Approximate values from a learned model for real and hypothetical materials (not first-principles results).

With ML-DD-r²SCANH with spin-orbit coupling, we obtain for triclinic C$_{4}$H$_{7}$CdN$_{3}$O$_{6}$S [#2] a predicted energy gap of 7.1 eV.
With ML-HSE06, we obtain for orthorhombic Hf$_{2}$HN [#63] a predicted energy gap of 0.0 eV.
Calculations on rhombohedral CsTi$_{2}$(PO$_{4}$)$_{3}$ [#167] with ML-HSE06 yield a predicted energy gap of 4.4 eV.
Calculations on orthorhombic La$_{2}$PdAlSe$_{5}$ [#36] with ML-HSE06 yield a predicted energy gap of 0.0 eV.
With ML-HSE06, we obtain for hexagonal TmMnAl$_{2}$H$_{9}$ [#176] (remark: 4f levels left out) a predicted energy gap of 1.4 eV.
With ML-HSE06, we obtain for monoclinic Ba$_{3}$Bi$_{4}$O$_{9}$ [#4] a predicted energy gap of 2.9 eV.
Calculations on monoclinic FrYH$_{2}$Se$_{2}$ [#12] with ML-HSE06 yield a predicted energy gap of 3.0 eV.
Calculations on rhombohedral BaGe$_{7}$P$_{12}$ [#148] with ML-HSE06 yield a predicted energy gap of 1.6 eV.
Calculations on triclinic MnMoAs$_{2}$O$_{7}$ [#2] with ML-HSE06 yield a predicted energy gap of 2.6 eV.
Calculations on Ba4Ta2O9 [P63/m] with ML-HSE06 yield a predicted energy gap of 5.6 eV.
Calculations on monoclinic Rb$_{2}$BeI$_{4}$ [#11] with ML-HSE06 yield a predicted energy gap of 4.8 eV.
Calculations on orthorhombic NiMnAlO$_{4}$ [#62] with ML-HSE06 yield a predicted energy gap of 2.5 eV.
With ML-HSE06, we obtain for hexagonal TlY$_{3}$N$_{2}$ [#194] a predicted energy gap of 0.0 eV.
Calculations on trigonal LiMn$_{5}$Te$_{6}$ [#162] with ML-HSE06 yield a predicted energy gap of 0.0 eV.
With ML-DD-r²SCANH with spin-orbit coupling, we obtain for AgMgAlTe3 [I-42d] a predicted energy gap of 2.6 eV.
Calculations on monoclinic Sr$_{4}$CaMgAl$_{4}$N$_{8}$ [#5] with ML-HSE06 yield a predicted energy gap of 3.4 eV.